## Al2Au3Ca [P63/m, no. 176]
ML-r2SCAN results
shear modulus: 32 GPa

## CaGa4O7(100) with a BP(110) overlayer
ML-r2SCAN+rVV10 results
remark: this method failed a lab check
work of separation: 1.9 J/m²

## SnPtLi2 [F-43m, no. 216]
ML-r2SCAN results
bulk modulus: 86 GPa

## Si with an a-AlO1.29N0.14 overlayer
ML-r2SCAN with hybrid band edges results
remark: a learned potential made the glass; this method failed a lab check
electron barrier: 1.4 eV